# ML estimates (not simulated directly)

According to ML-DFT (r2SCAN), SrHf2Mg4Zr2O14 (C2/m, No. 12) has a total intensity of the IR-active modes of 19377 km/mol.
According to ML-r²SCAN+U, Li7Fe11O20 (C2/m, No. 12) has an average volume per atom of 9.68 Å3/atom.